Estimates for ideal, clean interfaces

With ML-estimated r2SCAN+rVV10, we obtain for P6/mmm CoSn(0001) on Im-3m W(111) a work of separation of 4.85 J/m².
Calculations on Mg(101̄1) [P6₃/mmc] on top of CaMg₂Sb₂(101̄1) [P3̄m1] with ML-estimated r2SCAN+rVV10 (remark: this method failed a lab check: work of separation) yield a work of separation of 0.66 J/m².
Calculations on La(001)/C49-type TiSi₂(010) with ML-estimated r2SCAN+rVV10 (remark: this method has passed no lab check, and failed one on pairs that react) yield a work of separation of 2.64 J/m².
Calculations on Ag(001)/Pd₂Si(101̄1) with ML-estimated r2SCAN+rVV10 (remark: this method has passed no lab check, and failed one on pairs that react) yield a work of separation of 2.15 J/m².
Calculations on Ag(111)/CaTiO₃(001) with ML-estimated r2SCAN+rVV10 (remark: this method failed a lab check: a work of adhesion's change between two substrates) yield a work of separation of 0.69 J/m².
Calculations on Ag(100) [Fm3̄m] on top of BaNb₄O₆(100) [P4/mmm] with ML-estimated r2SCAN+rVV10 yield a work of separation of 2.09 J/m².
With ML-estimated r2SCAN+rVV10, we obtain for Hf₃Al₃C₅(0001) [P6₃/mmc] on top of Ti₃AlN(110) [Pm3̄m] a work of separation of 3.51 J/m².
Calculations on V(110) [Im3̄m] on top of CuAl₂(211) [I4/mcm] with ML-estimated r2SCAN+rVV10 yield a work of separation of 4.28 J/m².
Calculations on Ba₂PCl(101̄4) [R3̄m] on top of TiO₂(100) [P4₂/mnm] with ML-estimated r2SCAN+rVV10 yield a work of separation of 0.87 J/m².
Calculations on Cmcm InVO4(011) on R-3m B6P(0001) with ML-estimated r2SCAN+rVV10 yield a work of separation of 2.83 J/m².
With ML-estimated r2SCAN+rVV10, we obtain for RbDyO₂(101̄4) [R3̄m] on top of CdCl₂(0001) [R3̄m] a work of separation of 0.37 J/m².
Calculations on Ba(110)/Al-terminated AlB₂(0001) with ML-estimated r2SCAN+rVV10 (remark: this method has passed no lab check, and failed one on pairs that react) yield a work of separation of 1.49 J/m².
Calculations on Pt₃Si(101̄) [C2/m] on top of YB₂(112̄0) [P6/mmm] with ML-estimated r2SCAN+rVV10 yield a work of separation of 3.99 J/m².
With ML-estimated r2SCAN+rVV10, we obtain for Pnma Ni2Ge(001) on Pnma IrSi(101) a work of separation of 3.61 J/m².
Calculations on P-421c Pd4Se(100) on C2/m CuAl(001) with ML-estimated r2SCAN+rVV10 yield a work of separation of 4.2 J/m².
Calculations on Ibam SiSe2(010) on Pm-3m KMgF3(110) with ML-estimated r2SCAN+rVV10 yield a work of separation of 0.19 J/m².
With ML-estimated r2SCAN+rVV10, we obtain for LaGa₂(0001) [P6/mmm] on top of Tc(0001) [P6₃/mmc] a work of separation of 3.56 J/m².
With ML-estimated r2SCAN+rVV10, we obtain for BAs(111)B [F4̄3m] on top of SiO₂(110) [I4̄2d] a work of separation of 1.68 J/m².
Calculations on RuAl(111) [Pm3̄m] on top of ScCl₃(0001) [R3̄] with ML-estimated r2SCAN+rVV10 (remark: this method failed a lab check: work of separation) yield a work of separation of 0.58 J/m².
With ML-estimated r2SCAN+rVV10, we obtain for P63/mmc BaNiO3(11-20) on P3121 BeF2(10-10) a work of separation of 1.46 J/m².
With ML-estimated r2SCAN+rVV10, we obtain for Sr₂Ru₃O₁₀(101̄) [C2/m] on top of ZnS(110) [F4̄3m] (remark: this method failed a lab check: work of separation) a work of separation of 0.77 J/m².
Calculations on Ta₅N₆(0001) [P6₃/mcm] on top of BaNbO₃(111) [Pm3̄m] with ML-estimated r2SCAN+rVV10 yield a work of separation of 1.97 J/m².
With ML-estimated r2SCAN+rVV10, we obtain for Fm-3m Al(100) on Fd-3m LaRh2(110) a work of separation of 3.54 J/m².
With ML-estimated r2SCAN+rVV10, we obtain for TbZn(111) [Pm3̄m] on top of ScAlN₂(100) [Pmc2₁] [wurtzite (11-20)] (remark: this method failed a lab check: work of separation) a work of separation of 2.07 J/m².